Estimates for ideal, clean interfaces

compound & method & remark & W$_{sep}$ [J m⁻²] \\
\hline
MgGeO$_{3}$(110) with a hexagonal NbN(10$\bar{1}$2) overlayer & ML-estimated r²SCAN+rVV10 & this method failed a lab check: work of separation & 2.1 \\
RuAl(110) on InTaO4(−111) (wolframite structure) & ML-estimated r²SCAN+rVV10 & this method failed a lab check: a work of adhesion's change between two substrates & 1.7 \\
CaCrO$_{4}$(100) with an Y$_{4}$C$_{5}$(010) overlayer & ML-estimated r²SCAN+rVV10 & this method failed a lab check: work of separation & 2.9 \\
TiAl(101)/MoSi$_{2}$(101) & ML-estimated r²SCAN+rVV10 & this method has passed no lab check, and failed one on pairs that react & 3.5 \\
Er(0001) with a TaB(010) overlayer & ML-estimated r²SCAN+rVV10 & - & 4.1 \\
P63/mmc MoTe2(0001) on P63/mmc InSe(0001) & ML-estimated r²SCAN+rVV10 & - & 0.3 \\
Ga(010)/Si-terminated Ti$_{3}$SiC$_{2}$(0001) & ML-estimated r²SCAN+rVV10 & this method has passed no lab check, and failed one on pairs that react & 2.1 \\
Sr$_{2}$Ru$_{3}$O$_{10}$(100) with a LaCu$_{2}$(10$\bar{1}$1) overlayer & ML-estimated r²SCAN+rVV10 & - & 3.1 \\
F-43m BeTe(111)A on F-43m GaAs(111)A & ML-estimated r²SCAN+rVV10 & - & 1.2 \\
RuGe(110) with a Pd(111) overlayer & ML-estimated r²SCAN+rVV10 & this method failed a lab check: work of separation & 3.5 \\
Pmmn Cu3Sn(100) on P-3m1 Ta2C(0001) & ML-estimated r²SCAN+rVV10 & - & 3.8 \\
P21/m TaSe3(10-1) on I41/amd Sn(110) & ML-estimated r²SCAN+rVV10 & - & 0.4 \\
Re(0001) with a LaPb$_{3}$(110) overlayer & ML-estimated r²SCAN+rVV10 & - & 2.3 \\
NiSi(001) with a Ni$_{3}$P(100) overlayer & ML-estimated r²SCAN+rVV10 & - & 3.4 \\
InTe(111) with a FeSn(0001) overlayer & ML-estimated r²SCAN+rVV10 & - & 1.2 \\
Pm-3m YbHg(110) on Fd-3m HfW2(111) & ML-estimated r²SCAN+rVV10 & - & 3 \\
I-43d Y2C3(110) on R-3m NaLuS2(10-14) & ML-estimated r²SCAN+rVV10 & this method failed a lab check: work of separation & 1.3 \\
Sb$_{2}$TeSe$_{2}$(0001) with an YVO$_{4}$(100) overlayer & ML-estimated r²SCAN+rVV10 & - & 0.3 \\
LiRhO$_{2}$(10$\bar{1}$4) with a CsCl(100) overlayer & ML-estimated r²SCAN+rVV10 & - & 0.6 \\
Rb$_{2}$O(111) with a trigonal SiO$_{2}$(01$\bar{1}$1) overlayer & ML-estimated r²SCAN+rVV10 & - & 0.8 \\
YSF(0001) with a Co$_{2}$MnSi(111) overlayer & ML-estimated r²SCAN+rVV10 & this method failed a lab check: work of separation & 1.3 \\
Hf(10$\bar{1}$0) with an Ir$_{3}$Si$_{4}$(100) overlayer & ML-estimated r²SCAN+rVV10 & - & 4.4 \\
P42/n Zr3Ge(100) on Im-3m K(110) & ML-estimated r²SCAN+rVV10 & - & 0.9 \\
RuB$_{2}$(110) with a MnAl(001) overlayer & ML-estimated r²SCAN+rVV10 & - & 4.2 \\